{"formula": "Mg2Tl3Cu6C4O14", "sg": "Pnnm, No. 58", "case": "Pb at the Tl position", "xc": "ML-r²SCAN with HSE06 band edges", "remark": "further charges may be stable", "(+1/0) CTL above the VBM [eV]": 1.95}
{"formula": "Zr10In3Bi3", "sg": "P-62m, No. 189", "xc": "ML-r²SCAN+rVV10", "bulk modulus [GPa]": 108}
{"formula": "ScVNbZn", "sg": "F-43m, No. 216", "xc": "ML-r²SCAN, quasi-harmonic to first order", "r²SCAN orientation-averaged coefficient of linear thermal expansion at 300 K [×10⁻⁶ K⁻¹]": 10.2}
{"formula": "BaCrN3", "sg": "P21/m", "xc": "ML-r²SCAN", "ΔE_f [eV atom⁻¹]": -0.70}
{"formula": "Li2Cu3F8", "sg": "P4332, No. 212", "xc": "ML-r²SCAN+U", "m_e* [m_0]": 24.7}
{"formula": "junction between CaSnO3 and BiY0.5Al0.5O3, pseudomorphic on BaSnO3(001)", "xc": "an ML model of a dielectric-dependent hybrid + SOC", "remark": "this method failed a lab check", "barrier height for electrons going from CaSnO3 to BiAl0.5Y0.5O3 [eV]": 0.33}
{"formula": "Si0.7Sr0.3OxNy glass (N/(N+O) = 0.32)", "xc": "ML-r²SCAN", "remark": "a learned potential made the glass", "dielectric constant κ (static)": 8.7}
{"formula": "KSmS2(10-14)/CuInS2(110) junction", "xc": "ML-r²SCAN+rVV10 with HSE06 band edges", "remark": "4f levels left out", "barrier height for holes going from KSmS2 to CuInS2 [eV]": -1.08}